Neural-network predictions (not first-principles results).

When MgFe17Zn8 in P4/m, no. 83 is calculated with ML-r²SCAN, the rms band velocity at the Fermi level is 4.60 ×10⁵ m/s.